A fitted model's guesses (not first-principles results).

Q: What does ML-DFT-r2SCAN give for Ti and Au on each other's sites in Ti2AuC (R-3m) (charge: 0)?
A: The energy required to interchange two atoms on nearby lattice sites is 3.4 eV.

Task: estimate the ML-DFT-HSE06 result for La2SrF8 (Amm2, no. 38).
Answer: predicted band-gap energy 9.1 eV

Q: What does ML-r2SCAN with hybrid band edges give for Si3Ge covered by a-Sc0.6Sn0.4O1.7 (remark: a learned potential made the glass; this method failed a lab check)?
A: The conduction band step from the semiconductor to the insulator is 0.5 eV.

Task: estimate the ML-G0W0 with spin-orbit coupling result for ZrHfSe2S4 (P-4, no. 81).
Answer: predicted band-gap energy 1.6 eV